Rough figures, taken from calculations and perturbed at random

approximate HSE06 gives the scandium-carbon pair (Sc_Si–C_Si) in 4H-silicon carbide a donor ionization energy (+1/0) of 2.82 eV.

approximate HSE06 gives the nitrogen-boron pair (N_O–B_Si) in sinoite (disilicon dinitride oxide) a donor ionization energy (+1/0) of 5.87 eV.